Estimates, from a fitted model

Columns: ML-estimated elastic stiffness constant C11 [gigapascals]; ML-estimated bulk modulus [GPa]; ML-estimated highest zone-center phonon frequency [cm⁻¹]
Pt4.93Rh1.07 (#225): 338 270 197
Mn3InGaTe6: 52 34 222
phosphorus mononitride (PN): 206 59 961
AlGe: 115 69 332
KBaCl3 (Pm-3m): 46.1 22 203
Tl13N3O11: 43.8 25 804
Zn2SiSe4: 67 49 419
Nb0.8Mo0.2: 274 190 231
ScSi2Ni2 (#139): 229 150 462
Rb2Sm2Zn3O7: 151 90 627
Gd0.32Y0.68PO4: 244 140 1084
Ba3Nb2O9Se: 185 100 837
EuTi0.88Nb0.12O3: 309 180 638
Ho2HgCF3: 172 80 677
Dy2Zr2O7: 313 170 780
Mn0.63Pt3.37: 296 240 209
Cl6HfK2: 27.0 16 330
Ir0.74Cu0.26O2: 318 250 764
Al0.99Pt3.01: 347 250 256
Ba3CoSb1.95Ga0.05O9 (#194): 175 110 757
Lu2FeGe1.8P0.2Rh4: 248 170 314
ZrCr4Fe2O10: 297 190 717
Ca2La2TiMoO10: 191 110 845
K2MgGe0.4Si4.6O12: 138 73 1159